Machine-learning estimates, not calculations

monoclinic NbAs2(20-1) deposited on orthorhombic AuSn4(010) | surrogate r2SCAN+rVV10 | work of separation 1 J/m²
tetragonal CuBSe2(110) deposited on orthorhombic Ca2Si(001) | surrogate r2SCAN+rVV10 | work of separation 1.3 J/m²
tetragonal MoSi2(001) deposited on hexagonal LaBr3(11-20) | surrogate r2SCAN+rVV10 (remark: this method failed a lab check: work of separation) | work of separation 0.5 J/m²
fluorite-type HgF2(100) deposited on cubic LiBr(100) | surrogate r2SCAN+rVV10 | work of separation 1 J/m²
Pm-3n Nb3Te(100) on P63/mmc Zr(10-10) | surrogate r2SCAN+rVV10 | work of separation 4.2 J/m²
orthorhombic CaZrO3(001) deposited on GaSe(0001) (P63/mmc) | surrogate r2SCAN+rVV10 | work of separation 0.3 J/m²
Fm-3m Cu(100) on Pnma Ni2Ge(100) | surrogate r2SCAN+rVV10 | work of separation 2.8 J/m²
Fm-3m ThP(100) on Fm-3m Rh(100) | surrogate r2SCAN+rVV10 | work of separation 4 J/m²
monoclinic As2Te3(100) deposited on cubic CaSe(100) | surrogate r2SCAN+rVV10 | work of separation 0.3 J/m²
rhombohedral AgInO2(01-12) deposited on cubic RbCaF3(100) | surrogate r2SCAN+rVV10 | work of separation 0.9 J/m²
cubic SrMnO3(100) deposited on cubic NaCl(100) | surrogate r2SCAN+rVV10 | work of separation 1.1 J/m²
NaCl-type NdTe(100) deposited on monoclinic Ta2Te3(20-1) | surrogate r2SCAN+rVV10 | work of separation 0.7 J/m²